Estimates, from a fitted model

For each compound: ML-estimated volume per atom [Å^3]; ML-estimated total thermal conductivity [W/(cm K)]
Cu12Nd2Te7Se2: 20.9 0.0068
Zr2Li3TlC12O30: 13.88 0.020
Al6CoH4O3 (P-1): 11.08 0.051
NO13V6 (C2/m): 12.50 0.024
Rb0.8Cs0.2MnF3: 15.98 0.019
Rh3Ge2: 14.21 0.08
LaGa3B4O12: 9.90 0.041
Y2Ga9Co3: 16.08 0.16
CuCdNa2S6N6: 19.29 0.014
Y5FeBrO11: 13.68 0.022
monoclinic Mo3Ce2O12 (C2/c): 15.17 0.022
Pb2RbCl5: 28.5 0.0047
Ir4YbSi8: 15.00 0.055
C3S2BrO: 18.59 0.018
monoclinic K3HTeO4 (P2_1/m): 18.10 0.012
Dy3Au3Sb4: 23.6 0.016
ErTl2Ni: 20.9 0.18
VSrAs2O8: 13.30 0.023
HfK2Ge3O9: 14.80 0.025
Ni2Ti: 12.41 0.15
Cu2Zn4Mn9O14: 11.63 0.038
orthorhombic Nd7Ge10Pd8 (Cmmm): 19.91 0.08
CdNbNi2Tl2: 17.95 0.16
Sr6FeLiCs2N6: 23.0 0.013